Approximate values: calculated results with some random noise added.

Modelling the Si0.75Ge0.25/Si(110) interface (remark: the alloy is an ordered stand-in) with approximate hybrid DFT (HSE06), one finds that the conduction band discontinuity ΔEc (positive if higher in Si0.75Ge0.25) is -0.13 eV.
The approximate hybrid DFT (HSE06) number for the conduction band discontinuity ΔEc (positive if higher in GaAs) of the GaAs/Ge(110) interface is 0.00 eV.
For the interface of AlAs on GaAs(001), we find the approximate DFT (r2SCAN) conduction band discontinuity ΔEc (positive if higher in AlAs) to be 0.37 eV.
System: the AlN/GaN(0001) interface; functional: approximate hybrid DFT (HSE06); conduction band discontinuity ΔEc (positive if higher in AlN): 1.43 eV.
Approximate hybrid DFT (HSE06) conduction band discontinuity ΔEc (positive if higher in InAs) for the interface of InAs on GaSb(001): about -0.8 eV.
Next is the interface of GaAs on Ge(110), where approximate DFT (r2SCAN) puts the conduction band discontinuity ΔEc (positive if higher in GaAs) at about 0.08 eV.
For the In0.25Ga0.75N/GaN(0001) interface, we find the approximate DFT (r2SCAN) conduction band discontinuity ΔEc (positive if higher in In0.25Ga0.75N) to be about -0.52 eV.
The approximate hybrid DFT (HSE06) value of the conduction band discontinuity ΔEc (positive if higher in Si0.75Ge0.25) for the Si0.75Ge0.25/Si(001) interface (remark: the alloy is an ordered stand-in) is about -0.06 eV.
For the Si0.5Ge0.5/Si(001) interface (remark: the alloy is an ordered stand-in), we find the approximate hybrid DFT (HSE06) conduction band discontinuity ΔEc (positive if higher in Si0.5Ge0.5) to be -0.07 eV.
The approximate DFT (r2SCAN) value of the conduction band discontinuity ΔEc (positive if higher in In0.5Al0.5P) for the In0.5Al0.5P/In0.5Ga0.5P(001) interface is 0.19 eV.
The approximate hybrid DFT (HSE06) number for the conduction band discontinuity ΔEc (positive if higher in In0.5Al0.5As) of the In0.5Al0.5As/InP(001) interface is 0.2 eV.
For reference, the approximate DFT (r2SCAN) conduction band discontinuity ΔEc (positive if higher in In0.5Al0.5P) for the interface of In0.5Al0.5P on In0.5Ga0.5P(001) is 0.36 eV.
We report the approximate hybrid DFT (HSE06) conduction band discontinuity ΔEc (positive if higher in Ge) for the interface of Ge on Si0.25Ge0.75(001) (remark: the alloy is an ordered stand-in) as 0.07 eV.
Approximate DFT (r2SCAN) predicts the conduction band discontinuity ΔEc (positive if higher in In0.5Al0.5P) for the In0.5Al0.5P/In0.5Ga0.5P(001) interface to be about 0.48 eV.
